Estimated by a model fitted to DFT

Formula	Method	Remark	Interface separation energy [J/m2]
LiPd(0001)/Sm2O2S(01-11) stack	estimated r2SCAN+rVV10	this method failed a lab check: work of separation	1.7